Predictions of a model fitted to DFT for real and hypothetical materials

ML-HSE06 hybrid DFT predicts that Zn2CoO3 (space group P42/mmc) has a predicted bandgap energy of 2.09 eV.
ML-r2SCAN meta-GGA predicts that MgYGaO4 (space group Imma) (temp. 300 K) has a κL (isotopically pure) of 12.5 W/mK.
ML-r²SCAN+rVV10 gives C3H5N2O4PZn (space group P21/c) an E_f of -0.90 eV/atom.
an ML model of a dielectric-dependent hybrid with spin–orbit coupling predicts that the K0.5Ag0.5Ta0.5Nb0.5O3/BiGa0.5Lu0.5O3 heterojunction on Ca0.5Pb0.5Zr0.5Hf0.5O3(001) (remark: this method failed a lab check) has a VBM of K0.5Ag0.5Ta0.5Nb0.5O3 relative to BiGa0.5Lu0.5O3 of -0.47 eV.
ML-r²SCAN+rVV10 gives TiCoBi (space group F-43m) an effective mass of electrons of 1.81 m_0.
ML-r²SCAN+rVV10 with HSE06 band edges predicts that V(110) deposited on wurtzite-type GaN(11−20) has a Schottky barrier to the conduction band of 0.85 eV.
ML-r2SCAN meta-GGA predicts that Cr at infinite dilution in Co (space group P63/mmc) has an enthalpy of dissolution of the solute from its elemental form of 0.31 eV.
ML-r2SCAN meta-GGA predicts that MgAl4PoPbO10 (space group P21/c) has an ion-clamped dielectric constant (r²SCAN) of 3.53.
ML-r²SCAN+rVV10 with HSE06 band edges predicts that a zinc-blende BN(110)/monoclinic ZrO2(110) stack has a VBM of BN relative to ZrO2 of 1.34 eV.
ML-r²SCAN+rVV10 gives amorphous Si53Sr29Hf18 oxynitride with 50% N (remark: a learned potential made the glass) a per-atom formation energy of -2.26 eV/atom.
ML-r²SCAN+rVV10 with HSE06 band edges gives V_Sb in BiSb3S6 (space group Cm) (remark: further charges may be stable) a transition level ε(0/-) measured from the VBM of 0.28 eV.
ML-r2SCAN meta-GGA predicts that ThHf5N8 (space group P4332) has a hole effective mass mh* of 1.58 m_0.